Estimated by a model fitted to DFT

* wurtzite AlN, interstitial H beside Mo on the Al site: ML-estimated HSE06 (remark: shallow levels aren't counted) transition level above valence band (+4/+3) 0.5 eV
* monoclinic ZrO2 (P21/c), B substituting for Zr next to a single F atom replacing O: surrogate HSE06 (remark: shallow levels aren't counted) location of ε(+1/0) above the valence band edge 0.77 eV
* diamond, interstitial N next to interstitial Na: ML-HSE06 (remark: shallow levels aren't counted) energy of the +1/0 transition above the valence band top 1.75 eV
* rock-salt MgO, C-on-Mg substitution in the first coordination shell of the Sc_Mg substitutional defect: ML-estimated HSE06 (remark: shallow levels aren't counted) transition level for +1/0 relative to the VBM 5.07 eV
* InGaZnO4 (P2/m), Fe_In-Lu_Zn pair, an ordered alloy: ML-HSE06 (remark: shallow levels aren't counted) +2/+1 charge-state transition energy above the VBM 0.08 eV
* diamond cubic Si, As at a site normally held by Si with a single Mn interstitial as its nearest neighbour: surrogate HSE06 (remark: shallow levels aren't counted) location of ε(+2/+1) above the valence band edge 0.58 eV
* o-HfO2 (Pca21), substitutional S on the O sublattice next to Zr substituting for Hf: estimated HSE06 (remark: shallow levels aren't counted) transition level above valence band (+6/+4) 0.95 eV
* molybdenite (MoS2) (P63/mmc), nearest-neighbor pair of selenium substituting for sulfur and a beryllium atom occupying a molybdenum site: estimated HSE06 (remark: shallow levels aren't counted) 0/-1 thermodynamic level (from VBM) 0.34 eV
* wurtzite ZnO, Cu replacing a Zn atom paired with Zr on the Zn site: estimated HSE06 (remark: shallow levels aren't counted) transition level above valence band (+2/+1) 1.85 eV
* zinc-blende GaAs, Sr_Ga substitutional defect and substitutional As on the Ga site on neighbouring sites: ML-estimated HSE06 (remark: shallow levels aren't counted) transition level above valence band (0/-1) 1.07 eV
* bixbyite In2O3 (Ia-3), single Mn interstitial next to a single Fe interstitial: ML-HSE06 (remark: shallow levels aren't counted) ε(+5/+4) referenced to the valence band edge 0.82 eV
* β-Ga2O3, La on Ga's site next to Li on Ga's site: ML-predicted HSE06 (remark: shallow levels aren't counted) -1/-2 charge-state transition energy above the VBM 1.92 eV
* orthorhombic Si2N2O, nearest-neighbour configuration of an empty N lattice site and substitutional Cl on the O site: ML-estimated HSE06 (remark: shallow levels aren't counted) ε(+2/+1) above the valence band maximum 2.09 eV
* 4H-SiC (P63mc), Ga_C-Mg_Si pair: ML-HSE06 (remark: shallow levels aren't counted) transition level for +1/0 relative to the VBM 0.73 eV
* rutile SnO2, O on Sn's site next to Si on Sn's site: ML-HSE06 (remark: shallow levels aren't counted) transition level above valence band (+3/+2) 0.19 eV
* cubic Y2O3 (Ia-3), nearest-neighbour pair of the Y monovacancy and Na occupying one Y site: ML-predicted HSE06 (remark: shallow levels aren't counted) ε(-3/-4) − E_V 2.44 eV
* zinc-blende InP (F-43m), interstitial O atom adjacent to W substituting for In: ML-HSE06 (remark: shallow levels aren't counted) (+2/+1) level measured from the valence band maximum 0.62 eV
* quartz (SiO2) (P3221), Mg replacing a Si atom next to substitutional Y on the Si sublattice: estimated HSE06 (remark: shallow levels aren't counted) E(0/-1) − E_VBM 2.6 eV
* c-BN, O on N's site next to Sc on B's site: estimated HSE06 (remark: shallow levels aren't counted) ε(+1/0) referenced to the valence band edge 4.85 eV
* ZnTe (F-43m), Mg at a site normally held by Zn next to Ga at a site normally held by Zn: ML-predicted HSE06 (remark: shallow levels aren't counted) location of ε(+1/-1) above the valence band edge 2.08 eV
* wurtzite GaN, F on N's site next to Sn on Ga's site: ML-predicted HSE06 (remark: shallow levels aren't counted) +3/+1 level relative to the VBM 1.44 eV
* cuprite Cu2O, nearest-neighbour pair of a single Cu vacancy and the C interstitial: estimated HSE06 (remark: shallow levels aren't counted) transition level above valence band (+1/0) 1.29 eV
* bixbyite Sc2O3, complex of substitutional Al on the Sc sublattice and Ca replacing a Sc atom: estimated HSE06 (remark: shallow levels aren't counted) energy of the +1/0 transition above the valence band top 0.77 eV
* HfZrO4 (Pc), Mn on Hf's site next to Sc on Hf's site, an ordered alloy: ML-HSE06 (remark: shallow levels aren't counted) -3/-4 thermodynamic level (from VBM) 4.96 eV
* tetragonal SnO, La occupying one Sn site and one H atom in an interstitial position side by side: ML-HSE06 (remark: shallow levels aren't counted) (+2/0) level measured from the valence band maximum 0.12 eV
* sphalerite (ZnS), Si replacing a Zn atom paired with a N atom at an interstitial site: surrogate HSE06 (remark: shallow levels aren't counted) +2/+1 level relative to the VBM 0.12 eV
* α-Al2O3, nearest-neighbour configuration of substitutional Ca on the Al site and W occupying one Al site: ML-estimated HSE06 (remark: shallow levels aren't counted) +1/0 thermodynamic level (from VBM) 3.88 eV
* zircon, ZrSiO4, W at a site normally held by Si adjacent to the Ta_Si substitutional defect: ML-HSE06 (remark: shallow levels aren't counted) 0/-1 charge-state transition energy above the VBM 5.39 eV
* rhombohedral LaAlO3, Lu atom occupying an Al site paired with a C atom at an interstitial site: ML-estimated HSE06 (remark: shallow levels aren't counted) location of ε(-1/-2) above the valence band edge 4.08 eV
* hafnon, HfSiO4, Cd on Hf's site next to Ti on Hf's site: estimated HSE06 (remark: shallow levels aren't counted) location of ε(+1/0) above the valence band edge 0.12 eV
* 2H-WS2, As_S-Mg_W pair: ML-HSE06 (remark: shallow levels aren't counted) ε(-1/-2) above the valence band maximum 1.03 eV
* bromellite (BeO), Sb occupying one Be site and substitutional Be on the O site on neighbouring sites: ML-estimated HSE06 (remark: shallow levels aren't counted) E(+5/+3) − E_VBM 1.54 eV